Properties predicted by machine learning for materials that may not exist (not simulated directly).

Sr10As2Te7 in Pnnm, (010) facet / ML-r²SCAN / surface formation energy: 0.51 J m-2